Surrogate-model predictions

1. hexagonal VB<sub>2</sub> (10-11)/hexagonal MoSe<sub>2</sub> (0001): surrogate r2SCAN+rVV10 (remark: this method failed a lab check: work of separation) interface separation energy 0.44 J m-2
2. γ-LiAlO2-type LiAlO<sub>2</sub> (100)–Pb (001) interface: surrogate r2SCAN+rVV10 (remark: this method failed a lab check: a work of adhesion's change between two substrates) work of interfacial separation per unit area 0.32 J m-2
3. TiAl(101) on WSi-ended W5Si3(110) (W5Si3 structure): surrogate r2SCAN+rVV10 (remark: this method has passed no lab check, and failed one on pairs that react) work of interfacial separation per unit area 4.14 J m-2
4. delafossite PtCoO<sub>2</sub> (0001)/orthorhombic GeSe (100): surrogate r2SCAN+rVV10 (remark: this method failed a lab check: work of separation) interface separation energy 3.14 J m-2
5. hexagonal MoN (10-11)/face-centered cubic Ag (100): surrogate r2SCAN+rVV10 interface separation energy 2.02 J m-2
6. orthorhombic PtGe<sub>2</sub> (110)/rhombohedral KErS<sub>2</sub> (10-14): surrogate r2SCAN+rVV10 (remark: this method failed a lab check: work of separation) interface separation energy 0.71 J m-2
7. A15 W (110)/cubic AgSbF<sub>6</sub> (110): surrogate r2SCAN+rVV10 (remark: this method failed a lab check: work of separation) interface separation energy 3.32 J m-2
8. hexagonal Nb<sub>2</sub>AlC (10-10)/cubic RbCl (100): surrogate r2SCAN+rVV10 (remark: this method failed a lab check: work of separation) interface separation energy 0.37 J m-2
9. orthorhombic HfSi<sub>2</sub> (021)/cubic AcH<sub>2</sub> (110): surrogate r2SCAN+rVV10 interface separation energy 1.37 J m-2
10. tetragonal Fe<sub>2</sub>B (211)/hexagonal Tc (0001): surrogate r2SCAN+rVV10 interface separation energy 5.05 J m-2
11. tetragonal Ti<sub>5</sub>Se<sub>4</sub> (100)/pyrite-type PdAs<sub>2</sub> (110): surrogate r2SCAN+rVV10 interface separation energy 1.05 J m-2
12. Pm-3m ZrIr3(111) on P-62m Pd2Si(0001): surrogate r2SCAN+rVV10 interface separation energy 3.84 J m-2
13. trigonal SiTe<sub>2</sub> (0001)/tetragonal Hf<sub>2</sub>Si (001): surrogate r2SCAN+rVV10 interface separation energy 3.22 J m-2
14. TiAl3-type NbGa<sub>3</sub> (101)/orthorhombic Y<sub>4</sub>C<sub>5</sub> (100): surrogate r2SCAN+rVV10 interface separation energy 1.76 J m-2
15. I4/mmm Y2BiO2(001) on R-3m RbLaO2(10-14): surrogate r2SCAN+rVV10 (remark: this method failed a lab check: work of separation) interface separation energy 0.94 J m-2
16. cubic CoSi (111)/L12 TmIn<sub>3</sub> (111): surrogate r2SCAN+rVV10 interface separation energy 3.03 J m-2
17. Cu3Au(111) on B-ended HfB2(0001) (aluminium diboride structure): surrogate r2SCAN+rVV10 (remark: this method has passed no lab check, and failed one on pairs that react) work of interfacial separation per unit area 3.61 J m-2
18. tetragonal TiH<sub>2</sub> (101)/orthorhombic MoP<sub>2</sub> (010): surrogate r2SCAN+rVV10 interface separation energy 1.94 J m-2
19. orthorhombic perovskite SrRuO<sub>3</sub> (010)/cubic SrHg (100): surrogate r2SCAN+rVV10 interface separation energy 4.19 J m-2
20. Si-terminated FeSi-type CoSi (111)–Rh (001) interface: surrogate r2SCAN+rVV10 (remark: this method has passed no lab check, and failed one on pairs that react) work of interfacial separation per unit area 4.78 J m-2
21. TiSi<sub>2</sub> (010) (C49 type)–AgMg (110) interface: surrogate r2SCAN+rVV10 (remark: this method has passed no lab check, and failed one on pairs that react) work of interfacial separation per unit area 2.07 J m-2
22. hexagonal Hf (10-11)/cubic AlP (110): surrogate r2SCAN+rVV10 (remark: this method failed a lab check: work of separation) interface separation energy 2.62 J m-2
23. cubic HfC (100)/tetragonal Ba<sub>2</sub>ZrO<sub>4</sub> (001): surrogate r2SCAN+rVV10 (remark: this method failed a lab check: work of separation) interface separation energy 0.65 J m-2
24. tetragonal Hf<sub>5</sub>Te<sub>4</sub> (110)/orthorhombic ScGe (010): surrogate r2SCAN+rVV10 interface separation energy 1.26 J m-2
25. Pm-3m YMg(110) on Pm-3m TbHg(111): surrogate r2SCAN+rVV10 interface separation energy 2.07 J m-2
26. cubic ZrRu (110)/hexagonal V<sub>2</sub>AlC (0001): surrogate r2SCAN+rVV10 interface separation energy 4.52 J m-2
27. bcc Cs (110)/hexagonal BN (0001): surrogate r2SCAN+rVV10 (remark: this method failed a lab check: work of separation) interface separation energy 0.26 J m-2
28. rutile-type RuO<sub>2</sub> (100)/tetragonal Nb<sub>3</sub>B<sub>2</sub> (110): surrogate r2SCAN+rVV10 interface separation energy 5.28 J m-2
29. hexagonal MoC (11-20)/monoclinic Ni<sub>3</sub>Sn<sub>4</sub> (100): surrogate r2SCAN+rVV10 interface separation energy 4.21 J m-2
30. I4/mcm Ba3SiO5(110) on Pna21 MgGeN2(010): surrogate r2SCAN+rVV10 interface separation energy 1.66 J m-2
31. hexagonal Zr<sub>5</sub>Si<sub>3</sub> (0001)/rhombohedral Ti<sub>5</sub>Al<sub>2</sub>C<sub>3</sub> (0001): surrogate r2SCAN+rVV10 interface separation energy 3.95 J m-2
32. hexagonal Ti<sub>2</sub>AlC (0001)/body-centered cubic Mo (111): surrogate r2SCAN+rVV10 interface separation energy 4.15 J m-2